Approximate values from a learned model for known or invented materials (not calculations):

When a neutral N vacancy in ZnZrN2 (space group P3m1) (N-rich) is calculated with ML-DFT-r2SCAN, the defect formation energy is 3.28 eV.

We ran ML-DFT-r2SCAN on a neutral La monovacancy in La(SO4)(OH) (space group P21/c) (La-rich) and found that its defect formation energy is 15.05 eV.